Machine-learning estimates, not calculations

When a pair made of C-site Se and a Na interstitial defect in 4H-SiC is calculated with ML-estimated HSE, the pairing energy (Fermi energy at the valence band edge, positive = bound) is -0.82 eV.
We ran ML-HSE on a pair made of Hf-site In and Hf-site K in baddeleyite-type HfO2 and found that its pairing energy (In_Hf⁻ + K_Hf³⁻ -> (In_Hf–K_Hf)⁴⁻, positive = bound) is -0.39 eV.
When a pair made of Al-site Be and Al-site P in alpha-Al2O3 (space group R-3c) is calculated with estimated HSE, the pairing energy (Be_Al⁻ + P_Al²⁻ -> (Be_Al–P_Al)³⁻, positive = bound) is -0.36 eV.
When Ag on Zr's site next to Nb on Zr's site in monoclinic ZrO2 (space group P21/c) is calculated with ML-estimated HSE, the pairing energy (Fermi energy at mid-gap, positive = bound) is 0.82 eV.